# Properties predicted by machine learning

We ran ML-DFT (r2SCAN) on SrSi6As4O19 [Cc] and found that its frequency ω of the strongest infrared-active mode is 885 1/cm.

We ran ML-DFT (r2SCAN) on Co2RhGa3 [P4/mmm] and found that its optical dielectric constant (real part, 633 nm) is 2.0.

When Ba4Sr4In3Sb9 [P1] is calculated with ML-DFT (r2SCAN), the cohesive energy per atom is 3.34 eV per atom.

When Nb2NiAl2 [P4/mbm] is calculated with ML-DFT (r2SCAN), the σ_abs/V for a small spherical nanoparticle in water at λ = 700–1350 nm is 4.09 μm²/μm³.

When a Br_Se center in YSc3Se6 [P21/m] (at the defect's most favorable μ limit) is calculated with ML-r²SCAN with HSE06 band edges (remark: further charges may be stable), the formation energy E_f of the defect with charge 0 for a Fermi level at the top of the valence band is -0.01 eV.

We ran ML-r²SCAN+rVV10 on C8H19GaCl2N2 [P21] and found that its predicted volume deformation potential of the minimum direct band gap is -1.59 eV.

When Fe7Ge2 [P-62m] is calculated with ML-DFT (r2SCAN), the maximum atomic magnetic moment μ_max is 2.79 Bohr magnetons.

When Ba2SrZn [P4/mmm] is calculated with ML-DFT (r2SCAN), the C66 is 10.1 GPa.